Estimates, from a fitted model

# ML-estimated direct gap E_g^d [eV]; ML-estimated volume per atom [Å³]; ML-estimated total thermal conductivity [W m⁻¹ K⁻¹]
InF is 2.52, 20.0, 3.81
GdTiIO3 is 2.67, 17.85, 2.08
Mo0.99Ga0.01Se2 is 1.45, 20.1, 27.9
Cu0.75Ni0.25GaON is 1.96, 12.06, 6.3
Nd2Sn0.6Si0.4S5 is 2.65, 22.5, 0.91
YbSeI is 1.52, 32.4, 1.46
HfNCl0.14Br0.56 is 3.44, 17.68, 4.51
LaSeBr is 3.10, 29.6, 1.01
GeH6S2N2O4 is 5.27, 10.46, 1.29
Ca3Se2Cl2 is 4.70, 26.6, 2.91
Y2ZnS4 (Fd-3m, #227) is 2.24, 23.4, 2.88
Bi2O0.43Se2.57 (R-3m, #166) is 0.57, 26.5, 0.78
Na2Ge5BTeH11I2 is 3.40, 18.77, 1.05
ZrH2O3 is 5.44, 9.02, 3.69
As0.17P0.83 is 1.19, 19.95, 12.6
Ga1.94Fe0.06O3 is 4.44, 10.52, 9.9
AgSe3SrY is 2.45, 25.3, 1.14
Ni0.93Cr0.07WO4 is 2.84, 10.70, 4.09
SiSe is 1.90, 24.2, 7.0
NbLi3S4 is 3.22, 21.1, 2.50
In2ZnO4 is 3.40, 12.57, 12.4